These calculated values have been blurred a little, so none is exact

Compound  Space group  Case  Theory  Remark  Result
β-trisilicon tetranitride  -  O_N–Al_Si pair  approximate HSE06 hybrid DFT  -  Eb for Fermi energy at mid-gap (positive if bound) 1.52 eV
indium gallium zinc oxide  P2/m  interstitial Ge (Ge_i) diffusion, ordered crystalline, +2 charge state  approximate HSE06 hybrid DFT  -  migration energy along [0 1 0] 2.3 eV
zinc-blende aluminium arsenide  F-43m  Va_As–Va_Al pair  approximate HSE06 hybrid DFT  v_Al can rearrange into a lower defect  Eb for Va_Al⁰ + Va_As⁺ → (Va_Al–Va_As)⁺ (positive if bound) 2.23 eV
monoclinic zirconium oxide  -  Sc_Zr–N_O pair  approximate HSE06 hybrid DFT  -  Eb for Fermi energy at the conduction band edge (positive if bound) -0.44 eV
2H-tungsten(IV) selenide  P6_3/mmc  H_i–P_Se pair  approximate HSE06 hybrid DFT  -  Eb for P_Se⁻ + H_i⁺ → (P_Se–H_i)⁰ (positive if bound) 1.72 eV
4H-SiC  P63mc  C on Si's site next to N on C's site  approximate HSE06 hybrid DFT  -  Eb for C_Si⁰ + N_C⁺ + 2 e⁻ → (C_Si–N_C)⁻ (positive if bound) 2.34 eV
zinc-blende SiGe  F-43m  P_Si–Ga_Si pair, an ordered alloy  approximate HSE06 hybrid DFT  Ga_Si–P_Si(0) can rearrange into a lower defect; P_Si(+1) can rearrange into a lower defect  Eb for Fermi energy at the conduction band edge (positive if bound) 0.48 eV
germanium  Fd-3m  interstitial Zr (Zr_i) diffusion, diamond-cubic, +2 charge state, unpaired electrons: 2  approximate r2SCAN meta-GGA  -  migration energy (Em) for three-dimensional transport 1.36 eV
zinc-blende CdTe  F-43m  vacancy of Te next to a vacancy of Te  approximate HSE06 hybrid DFT  -  trap level Et − Ev (2+/0) 1.53 eV
scandium(III) oxide  Ia-3  interstitial F (F_i) diffusion, bixbyite, -1 charge state  approximate HSE06 hybrid DFT  -  migration energy (Em) for three-dimensional transport 1.89 eV
monoclinic hafnium dioxide  -  N_O–La_Hf pair  approximate HSE06 hybrid DFT  La_Hf–N_O(+5) may not be converged; N_O(+5) may not be converged  Eb for La_Hf⁰ + N_O⁵⁺ → (La_Hf–N_O)⁵⁺ (positive if bound) 0.63 eV
cubic calcium difluoride  -  Va_F–O_F pair  approximate HSE06 hybrid DFT  -  Eb for O_F⁻ + Va_F⁺ → (O_F–Va_F)⁰ (positive if bound) 0.47 eV
ZB indium(III) phosphide  -  Va_In–O_P pair  approximate HSE06 hybrid DFT  O_P–v_In can rearrange into a lower defect  trap level Et − Ev (0/-) 0.35 eV
Nb  Im-3m  H migration by the interstitial mechanism, bcc  approximate r2SCAN meta-GGA  -  migration energy (Em) for three-dimensional transport 0.23 eV
tetragonal SrTiO3  I4/mcm  Al on Ti's site  approximate HSE06 hybrid DFT  sensitive to the host's soft mode; the perfect host can distort, which the reference lacks  trap level Et − Ev (+/-) 0.17 eV
bixbyite indium sesquioxide  -  Si_In–Ge_In pair  approximate HSE06 hybrid DFT  -  Eb for neutral defects (positive if bound) -0.32 eV